| Formula | Space group | Method | Product of resistivity and electron mean free path along the least favourable axis [×10⁻¹⁶ Ω m²] |
|---|---|---|---|
| Ir2CoCr2Ti11 | P-62m | ML-r²SCAN | 34.6 |
| LuNi3Te4Pd3 | R3m | ML-r²SCAN | 39.2 |
| Al5Rh2Zr | I4/mmm | ML-r²SCAN | 28.1 |
| Zn3AgBa2Sb4 | P-4m2 | ML-r2SCAN+rVV10 | 249 |
| ordered Ca2CuSb0.25P1.75 | Pmmm | ML-r²SCAN | 507 |
| Nb3TaRh | Cmcm | ML-r²SCAN | 15.6 |
| La6Ta3Co3As8Pt14 | P4/mmm | ML-r²SCAN | 95 |
| Mg2Ca5Y4 | P2/m | ML-r²SCAN | 47.8 |
| Cu5Te2Se2 | C2/m | ML-r²SCAN | 43.4 |
| Sc5Pd6Zn | Immm | ML-r²SCAN | 13.1 |
| Zn2NiMg | I4/mmm | ML-r²SCAN | 14.2 |
| YZrCu2P4 | Amm2 | ML-r²SCAN | 140 |
| La4As3Te | Pmmm | ML-r2SCAN+rVV10 | 36.7 |
| SnIn4Zn3Ba2 | P-4m2 | ML-r²SCAN | 51 |
| SnRh2Y4 | R-3m | ML-r²SCAN | 29.1 |
| PdCrGa | P-6m2 | ML-r²SCAN | 22.7 |